# Learned estimates of DFT results for real and hypothetical materials (not calculations)

When Co(0001) on In2O3(0001) (corundum structure) is calculated with ML-r2SCAN+rVV10 with HSE06 band edges, the n-type SBH is -0.25 eV.
We ran ML-r²SCAN on Ge3Be [Pm-3m] and found that its estimated E_g is 0.00 eV.
When Pt3Sn2(111) surface [Cmcm] is calculated with ML-r²SCAN, the surface formation energy is 1.13 J m⁻².
When R-3m MgB9N(0001) on Fm-3m PbSe(100) is calculated with ML-r2SCAN+rVV10 with HSE06 band edges, the ΔE_v (film relative to the substrate) is -0.55 eV.
When the (01-12) surface of CaIn2As2 [R-3m] (from the bulk band edges) is calculated with ML-r²SCAN, the IP is 3.15 eV.
When a trigonal MgI2 (0001)/tetragonal BaTiO3 (100) junction is calculated with ML-r2SCAN+rVV10 with HSE06 band edges, the ΔE_v (film relative to the substrate) is 0.43 eV.
We ran ML-r²SCAN on BaY2Ge4 [Immm] and found that its estimated E_g is 0.00 eV.
We ran ML-HSE06 on HgZn3S4 [P3m1] and found that its estimated E_g is 2.07 eV.
We ran ML-r2SCAN+rVV10 on SiC (110) (F-43m) with a rhombohedral KDyS2 (0001) overlayer (remark: this method failed a lab check) and found that its interfacial work of separation is 0.36 J m⁻².
We ran ML-r2SCAN+rVV10 with HSE06 band edges on a fluorite CaF2 (110)/orthorhombic TlF (100) junction and found that its ΔE_v (film relative to the substrate) is -2.76 eV.
We ran an ML model of a dielectric-dependent hybrid + SOC on β-AlIn0.25Ga0.75O3/β-Al1.25In0.25Ga0.5O3 on β-Ga2O3(010) (remark: this method failed a lab check) and found that its ΔE_c (second layer relative to the first layer) is 0.13 eV.
When Mn2Zn3Te2Ru [Fm-3m] is calculated with ML-r²SCAN, the estimated E_g is 0.00 eV.
When AlPt4(102) surface [Fmmm] is calculated with ML-r²SCAN, the vacuum work function is 5.23 eV.
We ran ML-r²SCAN on Zn2P2O7(211) surface [Fd-3m] and found that its IP is 7.16 eV.
When Li2MnS3 [C2/m] is calculated with ML-r2SCAN and r2SCAN+rVV10, the ε(0) is 24.0.
When (V,Hg)O_x-inserted amorphous SiO2/HfO2 (inserted cations: 75% V, 25% Hg) is calculated with ML-r²SCAN (remark: a learned potential made the glass; this method failed a lab check; the HfO2 is largely crystalline), the V_t shift is -0.451 V.
When AgFeO2 [R-3m] is calculated with ML-r²SCAN, the ε(0) is 15.2.
We ran ML-r2SCAN+rVV10 on monolayer SnS2 on a TaC (100) electrode and found that its unrelaxed work of adhesion is 1.32 J m⁻².
We ran ML-r²SCAN on RbMgH2F [P4/mmm] and found that its hole effective mass m_p* is 0.82 m_e.
We ran ML-r²SCAN on Be2Si5N8 [P-42m] and found that its ε(0) is 7.8.
When C13H15FN2O3 [P-1] is calculated with ML-HSE06, the estimated E_g is 3.98 eV.
When Rb2Nb2Ni2IrO10 [R-3m] is calculated with ML-r2SCAN+U, the ΔH_f is -2.00 eV/atom.
We ran ML-r2SCAN+rVV10 on monoclinic AlGa3N4 (010) [wurtzite (11-20)] with a trigonal CaI2 (0001) overlayer (remark: this method failed a lab check) and found that its interfacial work of separation is 0.27 J m⁻².
We ran ML-HSE06 + SOC on the Ge/AlP heterojunction, (001) orientation, at the in-plane lattice constant of Ge (remark: this method failed a lab check) and found that its ΔE_c (second layer relative to the first layer) is -0.46 eV.
We ran ML-r2SCAN with HSE06 band edges on a vanadium-for-Zn substitution in ZnSiAsP [Cc] (remark: further charges may be stable) and found that its (0/-) level relative to the valence band maximum is 1.77 eV.
When the (110) surface of NbCoNiSn [F-43m] is calculated with ML-RPBE, the energy of hydrogen adsorption with the revised Perdew–Burke–Ernzerhof (RPBE) functional is -0.70 eV.
We ran ML-r²SCAN on CoCu [P-3m1] and found that its bulk modulus B_0 is 184 GPa.
We ran ML-r2SCAN with hybrid band edges on InGaAs2 covered by Sn0.7Nb0.3O2.15 (remark: a learned potential made the glass; this method failed a lab check) and found that its electron injection barrier is 0.56 eV.
We ran ML-r²SCAN on HfZrPd [I4mm] and found that its shear modulus μ is 54 GPa.
We ran ML-r²SCAN on CaZn3S4 [R-3] and found that its optical dielectric constant is 5.06.
We ran ML-r2SCAN+U on a learned potential's paths on K diffusion via vacancies in K3Pu5Tl2O20 [Cc] (ion charge: 2, path: the easiest) and found that its activation barrier for hopping is 1.08 eV.
We ran ML-r2SCAN+rVV10 on Si6H6ClAuNO4 [P21/c] and found that its hole effective mass m_p* is 3.12 m_e.